Approximate values from a learned model for known or invented materials (not simulated directly).

formula & space group & theory & result \\
\hline
IrSnO$_4$ & Pnna, #52 & ML-r²SCAN & mean atomic volume 11.6 Å³ per atom \\
ThSb & Fm-3m & ML-r²SCAN & Young's modulus 92 GPa \\
sodium cerium calcium fluoride (Na2CeCaF8) & P-1 & ML-r²SCAN+U & electron density-of-states effective mass 37 m₀ \\
W$_2$ZnLa$_2$Ba$_2$O$_{12}$ & R$\bar{3}$, #148 & ML-r²SCAN shifted to the HSE06 gap & estimated onset–gap separation (E$_{onset}$ − E$_{gap}$) 0.096 eV \\